crystal	space group	functional	remark	result
MnAu3(BrO3)6	P-1	ML-HSE06	-	estimated E_g 1.90 eV
SiO2(100) (P4_12_12)/cubic PbTe(100)	-	ML-r2SCAN+rVV10	this method failed a lab check	work of separation W_sep 1.32 J m⁻²